# Values estimated by a neural network (not first-principles results)

We ran ML-r²SCAN+rVV10 on triclinic C12H12HgI2N2 (space group P-1) and found that its electron effective mass m* is 3.8 m₀.
We ran ML-r²SCAN+rVV10 on monoclinic TlSmBi2S6 (space group P2_1) and found that its formation energy from the elements is -0.88 eV per atom.
When Ac2Ga2Ta (space group R-3m) is calculated with ML-r²SCAN+D4, the bulk elastic modulus is 57 GPa.
We ran ML-GGA-PBEsol on hexagonal Ge3MoN3 (space group P6_3/mmc) and found that its intrinsic resistivity at 300 K is 27.3 μΩ-cm.
When tetragonal LuZnBe(PO4)F4 (space group I-4m2) (300 K) is calculated with ML-r²SCAN, the κ_lat without phonon-isotope scattering is 3.6 W/m·K.
We ran ML-r²SCAN+rVV10 on monolayer α-In2Se3 (octahedral In down) on a Fe(110) electrode and found that its work of adhesion W_adh for rigid separation is 3.93 J m-2.
We ran ML-r²SCAN on a dilute Ge solute in Ga (space group Fm-3m) and found that its solution enthalpy referenced to the pure solute element is 0.61 eV.
We ran ML-r²SCAN+rVV10 with HSE06 band edges on P(010) [Cmce] grown on BaSiO3(001) [P2_12_12_1] and found that its barrier height for holes going from P to BaSiO3 is 2.40 eV.
When the (010) surface plane of orthorhombic BaNiC (space group Pnma) is calculated with ML-r²SCAN, the surface energy σ is 0.72 J m-2.
When tetragonal ZnBe(CN2)2 (space group I-42d) is calculated with ML-r²SCAN, the electron effective mass m* is 1.05 m₀.
We ran ML-r²SCAN on monoclinic Al3Cu2Zn4 (space group C2/m) and found that its Drude plasma frequency is 7.02 eV.
When monolayer α-In2Se3 (tetrahedral In down) on a V(110) electrode is calculated with ML-r²SCAN+rVV10 with HSE06 band edges (remark: this method failed a lab check), the n-type barrier height is 0.55 eV.
When non-crystalline arsenic-tellurium-sulfur (7 at.% As, 75 at.% Te and 18 at.% S) is calculated with ML-HSE (remark: a learned potential made the glass), the predicted E_g (without band tails) is 1.24 eV.
We ran ML-r²SCAN on crystalline Mo3AlC4 on a-HfO2 (remark: a learned potential made the glass) and found that its work of adhesion W_ad for rigid separation is 1.96 J m-2.
We ran ML-r²SCAN on Al3W on amorphous HfO2 (remark: a learned potential made the glass; this method failed a lab check) and found that its effective work function is 3.53 eV.
We ran ML-HSE on Fr2ZnBr4 (space group Fdd2) and found that its ε_inf is 2.84.
When Fe3Os on a-HfO2 is calculated with ML-r²SCAN (remark: a learned potential made the glass; this method failed a lab check), the effective work function is 4.28 eV.
We ran ML-r²SCAN+rVV10 on Bi2ZrSnS6 (space group Cmc21) and found that its electron effective mass m* is 0.69 m₀.
When Pt(001) on top of Y2Si2O7(110) is calculated with ML-r²SCAN+rVV10 with HSE06 band edges, the n-type barrier height is 3.18 eV.
When a film of Ta2GaC(0001) [P6_3/mmc] on Na3OCl(100) [Pm-3m] is calculated with ML-r²SCAN+rVV10 (remark: this method failed a lab check), the separation work is 2.07 J m-2.
We ran ML-r²SCAN+rVV10 with HSE06 band edges on a LaSb(100) [Fm-3m] contact on Ca2AsI(0001) [R-3m], fit 3 (remark: this method failed a lab check) and found that its n-type barrier height is 0.78 eV.
When hexagonal MnNb3S6 (space group P6_322) is calculated with ML-r²SCAN+D4, the predicted band gap is 0.00 eV.
We ran ML-r²SCAN on Bi2Ni2Ga3 (space group C2/m) and found that its Drude plasma frequency is 4.65 eV.
When the (001) surface plane of triclinic MgSn3S4 (space group P-1) (from the bulk band edges) is calculated with ML-HSE, the IP is 4.69 eV.